Estimates for ideal, clean interfaces

Al(001)–TiC(001) interface / ML-estimated r2SCAN+rVV10 (remark: this method has passed no lab check, and failed one on pairs that react) / interface separation energy: 2 J m⁻²
Pd3Sn(100) with a LaCuO3(01-12) overlayer / ML-estimated r2SCAN+rVV10 / work of separation per unit area: 2.9 J m⁻²
Zn(0001) on TaSi2(11−21) (C40 structure) / ML-estimated r2SCAN+rVV10 (remark: this method has passed no lab check, and failed one on pairs that react) / interface separation energy: 2.2 J m⁻²
CoAl(110) with a Ni(110) overlayer / ML-estimated r2SCAN+rVV10 / work of separation per unit area: 4.2 J m⁻²
I4/mcm Mo5Si3(100) on I4/mmm Ba2ZrS4(001) / ML-estimated r2SCAN+rVV10 (remark: this method failed a lab check: work of separation) / work of separation per unit area: 1.8 J m⁻²
Cr2AlC(0001) with a Dy(10-10) overlayer / ML-estimated r2SCAN+rVV10 / work of separation per unit area: 3.4 J m⁻²
Ba2ZnBi2(010) with a Pd4Se(001) overlayer / ML-estimated r2SCAN+rVV10 (remark: this method failed a lab check: work of separation) / work of separation per unit area: 2.1 J m⁻²
InSe(0001) (P6_3/mmc) with a CsICl2(11-20) overlayer / ML-estimated r2SCAN+rVV10 / work of separation per unit area: 0.2 J m⁻²
La(001)–Pd2Si(11−21) interface / ML-estimated r2SCAN+rVV10 (remark: this method has passed no lab check, and failed one on pairs that react) / interface separation energy: 2.8 J m⁻²
SrMnO3(110) with a W2C(010) overlayer / ML-estimated r2SCAN+rVV10 (remark: this method failed a lab check: work of separation) / work of separation per unit area: 3.1 J m⁻²
Rh(111) on Mo2C(110) (ζ-Fe2N structure) / ML-estimated r2SCAN+rVV10 (remark: this method has passed no lab check, and failed one on pairs that react) / interface separation energy: 4.7 J m⁻²
ThSe2(001) with a Ni3P(101) overlayer / ML-estimated r2SCAN+rVV10 (remark: this method failed a lab check: work of separation) / work of separation per unit area: 1.6 J m⁻²